ordered Bi<sub>2</sub>Te<sub>1.5</sub>Se<sub>1.5</sub> (#8) by ML-HSE => estimated band gap with SOC 0.1 eV
NaAsSe<sub>2</sub> (#15) by ML-HSE => estimated band gap with SOC 1.6 eV